Estimates, from a fitted model

# ML-estimated band gap [eV]; ML-estimated incompressibility [GPa]
Mo0.15W0.85Se2: 1.61 49.3
Sn0.86V0.14S2 (P-3m1, trigonal): 1.60 31.2
Hg2InI3Se2: 2.11 17.5
Sb2S2.19Se0.81: 1.45 28.3
CsInSn2O6: 3.26 123
BaEu5S6: 1.82 56
Cl4O5Sr3Ti2: 3.25 56
Ba2CoNa2(SeO)2: 1.77 46.5
Ba2Bi2S3Se0.6O1.4: 1.43 41.0
EuCdSiSe4 (Ama2, orthorhombic): 2.41 39.3
CsPb0.64Sn0.36I3: 1.38 13.9
BaCdCu6Ge4Se13: 1.48 49.2
Ca3Cu0.75Mg0.25IrO6: 0.78 124
MgCr1.88W0.12O4: 2.83 188
Rb2CdSn3Te8: 1.14 15.3
Sr2FeGeO6: 1.62 161